ML-r2SCAN gives the (100) surface of FePd (space group Pmma) a γ_surf of 1.72 J/m2.
ML-r2SCAN gives a (001)-oriented MoN7Nb15 surface (space group C222) a γ_surf of 2.82 J/m2.
ML-r2SCAN predicts that a (101)-oriented Ag2BFeS4 surface (space group I-4) has a γ_surf of 0.41 J/m2.
ML-r2SCAN gives the (10-11) face of aluminum orthophosphate (AlPO4) (space group P6222) a γ_surf of 1.26 J/m2.